Output of a DFT surrogate for real and hypothetical materials (not simulated directly).

We ran ML-r2SCAN with HSE06's shift on amorphous Al79Hf12Si9 oxide (remark: a learned potential made the glass; this method failed a lab check) and found that its estimated Tauc band gap is 6.0 eV.